N9H6O3W (P21/m) by ML-r²SCAN+rVV10 -> hole effective mass 9 mₑ